Surrogate-model predictions

Sr3Ti2O7(001)/Pr2O2S(01-11) junction
functional: ML-estimated r2SCAN+rVV10
work per unit area to separate the interface into two free surfaces: 1 J m-2

Mo(110) on top of CaF2(110)
functional: ML-estimated r2SCAN+rVV10
remark: this method failed a lab check: a work of adhesion's change between two substrates
reversible work per unit area to separate the interface into two free surfaces: 0.7 J m-2

Fm-3m GeTe(110) on Fddd Sc2S3(001)
functional: ML-estimated r2SCAN+rVV10
work per unit area to separate the interface into two free surfaces: 0.5 J m-2

Sr2Si(001)/TlAgTe(100) junction
functional: ML-estimated r2SCAN+rVV10
work per unit area to separate the interface into two free surfaces: 1.4 J m-2